* Ba2As6O11 (P1): ML-r2SCAN shifted to the HSE06 gap static refractive index n(0) 1.90
* K2Ni3Ge5O14 (No. 2): ML-r2SCAN shifted to the HSE06 gap static refractive index n(0) 1.76